Task: estimate the ML-r2SCAN with HSE06 band edges result for N on Se's site in FeSe2 (space group Pnnm) (in the growth that favours it most) (remark: further charges may be stable).
Answer: formation energy for E$_F$ in the middle of the band gap 4.28 eV